These calculated values have been blurred a little, so none is exact

crystal & space group & system & functional & remark & result \\
\hline
α-Al2O3 & - & Ca_Al substitution beside a C_Al substitution & approximate HSE06 & - & ε(+1/0) − E_V 0.83 eV \\
o-HfO2 & Pca21 & vacancy on the Hf site paired with an extra, interstitial H atom & approximate HSE06 & the host may rearrange around v_Hf–H_i(+2); a lower state of v_Hf–H_i(+2) may be missing; the host may rearrange around v_Hf–H_i(+1) & ε(+2/+1) above the valence band maximum 0.74 eV \\
monoclinic ZrO2 & - & V_O defect as a nearest neighbour of Mg at a site normally held by Zr & approximate HSE06 & - & thermodynamic charge transition level (0/-1) from the valence band 4.18 eV \\
α-quartz SiO2 & - & 1NN complex of interstitial Li with Ge on the Si sublattice & approximate HSE06 & - & energy of the +1/-1 transition above the valence band top 5.53 eV \\